# A fitted model's guesses

Compound & Theory & Remark & Mass density ρm [g/cm³] \\
\hline
melt-quenched amorphous B0.66Ga0.15Si0.11Mg0.08O1.51 & ML-r2SCAN+rVV10 & a learned potential made the glass & 2.44 \\